Approximate values from a learned model for possibly hypothetical materials (not calculations):

cubic ZrO2 (110)/monoclinic BiVO4 (010) stack by ML-r²SCAN+rVV10 with HSE06 band edges → valence band lineup (ZrO2 measured from BiVO4) -0.09 eV
BaCu2O2 (100)/BaSnO3 (110) stack by ML-r²SCAN+rVV10 with HSE06 band edges → valence band lineup (BaCu2O2 measured from BaSnO3) 2.20 eV
Ba4Sb2O (001)/PdSe2 (001) stack by ML-r²SCAN+rVV10 with HSE06 band edges → valence band lineup (Ba4Sb2O measured from PdSe2) 0.42 eV
Fm-3m ScN(100) on Fd-3m Ge(111) by ML-r²SCAN+rVV10 with HSE06 band edges → valence band lineup (ScN measured from Ge) -0.66 eV
C2/c Nb2O5(001) on P63/mmc MoSe2(0001) by ML-r²SCAN+rVV10 with HSE06 band edges → valence band lineup (Nb2O5 measured from MoSe2) -3.39 eV
I41/amd Mg2NF(001) on I4/mmm K2HgO2(001), fit 2 by ML-r²SCAN+rVV10 with HSE06 band edges → valence band lineup (Mg2NF measured from K2HgO2) 1.35 eV
MnTiO3 (10-14)/ZnSe (110) stack by ML-r²SCAN+rVV10 with HSE06 band edges → valence band lineup (MnTiO3 measured from ZnSe) -0.93 eV
Cu2HgSiTe4 (110)/PbF2 (111) stack by ML-r²SCAN+rVV10 with HSE06 band edges → valence band lineup (Cu2HgSiTe4 measured from PbF2) 3.07 eV
Cmc21 Ag2GeS3(010) on I4/mmm K2HgO2(001) by ML-r²SCAN+rVV10 with HSE06 band edges → valence band lineup (Ag2GeS3 measured from K2HgO2) -0.96 eV
KAgO (110)/ZnRh2O4 (100) stack by ML-r²SCAN+rVV10 with HSE06 band edges → valence band lineup (KAgO measured from ZnRh2O4) -0.22 eV
P4/nmm AcOCl(001) on F-43m ZnS(110) by ML-r²SCAN+rVV10 with HSE06 band edges → valence band lineup (AcOCl measured from ZnS) -1.17 eV
InAs (110)/InGaAs2 (100) [zincblende (110)] stack by ML-r²SCAN+rVV10 with HSE06 band edges → valence band lineup (InAs measured from InGaAs2) -0.13 eV
cubic ZnS (110)/Y2MoO6 (010) stack by ML-r²SCAN+rVV10 with HSE06 band edges → valence band lineup (ZnS measured from Y2MoO6) 1.47 eV
Pnma Ca2Sn(100) on Fm-3m CdF2(110) by ML-r²SCAN+rVV10 with HSE06 band edges → valence band lineup (Ca2Sn measured from CdF2) 5.34 eV
Fm-3m MgO(100) on P4/nmm LaOF(101), fit 2 by ML-r²SCAN+rVV10 with HSE06 band edges → valence band lineup (MgO measured from LaOF) 0.52 eV
ThSe2 (001)/GaAs (111)B stack, lattice match 2 by ML-r²SCAN+rVV10 with HSE06 band edges → valence band lineup (ThSe2 measured from GaAs) -0.65 eV
BaGeO3 (001)/hexagonal CuGaS2 (11-20) stack by ML-r²SCAN+rVV10 with HSE06 band edges → valence band lineup (BaGeO3 measured from CuGaS2) -2.78 eV
KF (100)/Si (100) stack, lattice match 2 by ML-r²SCAN+rVV10 with HSE06 band edges → valence band lineup (KF measured from Si) -5.13 eV
InI (010)/Na2S (110) stack by ML-r²SCAN+rVV10 with HSE06 band edges → valence band lineup (InI measured from Na2S) 1.62 eV
I-42d AgInTe2(001) on P63mc ZnO(11-20) by ML-r²SCAN+rVV10 with HSE06 band edges → valence band lineup (AgInTe2 measured from ZnO) 1.68 eV
SrP (10-10)/CuGaS2 (110) stack by ML-r²SCAN+rVV10 with HSE06 band edges → valence band lineup (SrP measured from CuGaS2) 0.63 eV
ZnTiO3 (0001)/Ca4Bi2O (001) stack, lattice match 2 by ML-r²SCAN+rVV10 with HSE06 band edges → valence band lineup (ZnTiO3 measured from Ca4Bi2O) -4.30 eV
Fm-3m Rb2O(111) on Fd-3m Si(110), fit 3 by ML-r²SCAN+rVV10 with HSE06 band edges → valence band lineup (Rb2O measured from Si) -0.13 eV
PdSe2 (001)/ZnGa2O4 (110) stack by ML-r²SCAN+rVV10 with HSE06 band edges → valence band lineup (PdSe2 measured from ZnGa2O4) 3.00 eV
BAs (110)/Sc2O3 (110) stack by ML-r²SCAN+rVV10 with HSE06 band edges → valence band lineup (BAs measured from Sc2O3) 3.88 eV
P63/mmc MoS2(0001) on P4/nmm NdOBr(001), fit 2 by ML-r²SCAN+rVV10 with HSE06 band edges (remark: 4f levels left out) → valence band lineup (MoS2 measured from NdOBr) 2.05 eV
Au2O3 (100)/Cu2O (110) stack, lattice match 2 by ML-r²SCAN+rVV10 with HSE06 band edges → valence band lineup (Au2O3 measured from Cu2O) -0.53 eV
AlN (11-20)/hexagonal MoTe2 (0001) stack by ML-r²SCAN+rVV10 with HSE06 band edges → valence band lineup (AlN measured from MoTe2) -1.48 eV
I41/amd YPO4(100) on F-43m HoAuSn(110) by ML-r²SCAN+rVV10 with HSE06 band edges (remark: 4f levels left out) → valence band lineup (YPO4 measured from HoAuSn) -5.12 eV
P63mc GaN(10-10) on F-43m InSb(110) by ML-r²SCAN+rVV10 with HSE06 band edges → valence band lineup (GaN measured from InSb) -1.78 eV
Ba2ZnBi2 (010)/NaF (100) stack by ML-r²SCAN+rVV10 with HSE06 band edges → valence band lineup (Ba2ZnBi2 measured from NaF) 6.57 eV
NaCl (100)/PbS (110) stack by ML-r²SCAN+rVV10 with HSE06 band edges → valence band lineup (NaCl measured from PbS) -3.20 eV